# Learned estimates of DFT results for possibly hypothetical materials (not first-principles results)

ML-r2SCAN0 predicts that HfTa<sub>7</sub>Sn<sub>7</sub>SbO<sub>36</sub> (Aea2) has a formation energy per atom of -2.56 eV/atom.
ML-r2SCAN meta-GGA predicts that the Sc<sub>3</sub>Zn<sub>2</sub>In(0001) surface (R32) has an E<sub>vac</sub> − E<sub>F</sub> of 3.50 eV.